the NiTe2/1L-Sb2Te3 contact was studied in ML-r2SCAN+rVV10 with HSE06 band edges (remark: this method failed a lab check), where its barrier height ΦBn equals 0.0 eV.